Estimates, from a fitted model

# ML-estimated Debye temperature Θ_D [K]
ScBe13: 1104
Sr3LiTaO6: 388
Lu4ZnPt: 205
LuCuB2: 461
Sm5(SiSb)2 (Cmce, No. 64): 252
Be0.4Cd0.6: 292
CaTiSi: 400
FeNi2Te2: 205